Learned estimates of DFT results for possibly hypothetical materials (not calculations):

crystal; symmetry; theory; remark; result
V3Ge/α-Ga2O3(0001) contact; -; ML-r²SCAN with HSE06 band edges; this method failed a lab check; Schottky barrier to the conduction band 0.4 eV
PtNi6Sb; #225; ML-PBEsol; -; heat of formation -0.1 eV atom⁻¹